Ti2Ga3 deposited on InP(001); ML-r2SCAN; interfacial energy: 0.42 J m⁻²
Sc3Si5 deposited on InGaP2(110); ML-r2SCAN; interfacial energy: 0.05 J m⁻²
ErAs deposited on c-BN(110); ML-r2SCAN; interfacial energy: 3.25 J m⁻²
ZrGa deposited on CdTe(001); ML-r2SCAN; interfacial energy: 0.17 J m⁻²